Estimated by a model fitted to DFT

Fm-3m BaS(100) on F-43m CdSe(100) by ML-r2SCAN+rVV10 => work of separation 0.68 J/m²
Pm-3m HfIr3(100) on Pm-3m FeRh(110) by ML-r2SCAN+rVV10 => work of separation 5.13 J/m²
Pt₂Ge₃(100) on Nb₂AlC(10-10) by ML-r2SCAN+rVV10 => work of separation 2.53 J/m²
Mg(0001) on NbAs₂(20-1) by ML-r2SCAN+rVV10 => work of separation 1.85 J/m²